Surrogate-model predictions

Calculations on a tetragonal NbPd3(001)/rock-salt NdN(100) stack with ML-r2SCAN+rVV10 (remark: this method failed a lab check: work of separation) yield a work of separation of 2.52 J/m^2.